crystal; space group; case; theory; remark; result
amorphous Ca80In13Si4W3; -; -; ML-r2SCAN meta-GGA; a learned potential made the glass; E_form 0.0 eV/atom
orthorhombic Mg₅Zn₃InAg₃; Immm, No. 71; -; ML-r2SCAN meta-GGA; -; bulk elastic modulus 65 GPa
cubic YZr₇Bi₈; P2₁3, No. 198; -; ML-r2SCAN meta-GGA; -; resistivity ρ at 300 K 47 μΩ·cm
orthorhombic GdNpS₄; Imm2, No. 44; -; ML-r2SCAN meta-GGA; -; estimated band gap 0.1 eV
tetragonal Ca₂Pt₆Sb; I4/mmm, No. 139; -; ML-r2SCAN meta-GGA; -; estimated band gap 0.0 eV
cubic NbB₁₂; Fm3̄m, No. 225; -; ML-PBEsol + SOC; -; resistivity ρ at 300 K 20 μΩ·cm
triclinic LuWO₄Cl; P1̄, No. 2; V_{O} migration, ion charge: -2, path: the easiest; ML-r²SCAN on a learned potential's paths; -; migration barrier Em 0.9 eV
tetragonal Pd₄Os₄Ga; I4/mmm, No. 139; -; ML-r2SCAN meta-GGA; -; ħω_p 4.4 eV
Hf₃V/alumina interface; -; -; ML-r2SCAN meta-GGA; a learned potential made the glass; work per unit area to separate the interface without relaxation 4.1 J m-2
monoclinic Mg₃Ga₃Te₄S₂; C2, No. 5; Ga_{Mg}, growth conditions giving the lowest defect formation energy; ML-r²SCAN+rVV10 with HSE06 band edges; further charges may be stable; formation energy ΔEf with the Fermi level at the center of the bandgap 0.5 eV
a-Ba–Ge–O (20 at.% Ba, 20 at.% Ge and 60 at.% O); -; -; ML-r²SCAN with HSE06's shift; "a learned potential made the glass; this method failed a lab check"; estimated optical band gap Eg from the Tauc plot 4.6 eV
amorphous Co50Ta23B27; -; -; ML-r2SCAN meta-GGA; a learned potential made the glass; mass density ρm 11.4 g cm⁻³
cubic Bi₂Ge₂O₇; Fd3̄m, No. 227; -; ML-HSE06 hybrid DFT; -; high-frequency dielectric constant ε∞ 5.3
interface between lithium(110) and Ta-ended tantalum nitride (101̄2) (tungsten carbide structure); -; -; ML-r²SCAN+rVV10; this method failed a lab check; interfacial cleavage energy 2.3 J m-2
cubic Cs₂Pt; Pn3̄m, No. 224; -; ML-r²SCAN+rVV10; -; estimated band gap 1.5 eV
SiO₂/HfO₂ (amorphous, oxide dipole layer with Sc/V = 75/25); -; -; ML-r2SCAN meta-GGA; "a learned potential made the glass; this method failed a lab check; the HfO2 is largely crystalline"; Vth change -0.15 V
SeAsTe; P213; (100) surface; ML-r²SCAN+rVV10; -; γ_surf 0.2 J m-2
monoclinic SrGaUO₅; C2/c, No. 15; V_{O} migration, ion charge: -2, path: the easiest; ML-HSE06 on a learned potential's paths; -; migration barrier Em 0.7 eV
orthorhombic C₅H₇BrN₂NiO₄; Pna2₁, No. 33; -; ML-r²SCAN+rVV10; -; effective mass (holes) 6 m0
trigonal Cs₃I₂Br; P3̄m1, No. 164; -; ML-r²SCAN+rVV10; -; effective mass (holes) 4 m0
KTaₓSb₁₋ₓO₃ (x = 0.25)/sodium antimonate heterostructure, (001) orientation, at the in-plane lattice constant of KTaO₃; -; -; an ML model of a dielectric-dependent hybrid + SOC; this method failed a lab check; CBO (second layer relative to the first layer) -0.4 eV
1L hafnium diselenide supported on magnesium(101̄0); -; -; ML-r²SCAN+rVV10 with HSE06 band edges; this method failed a lab check; n-type SBH 0.2 eV
Ir4Gd4GeSi3O20; P1; -; ML-r2SCAN meta-GGA; -; rigidity modulus 72 GPa
1L palladium disulfide supported on silver(111); -; -; ML-r²SCAN+rVV10; -; energy per unit area to separate the interface into unrelaxed slabs 0.8 J m-2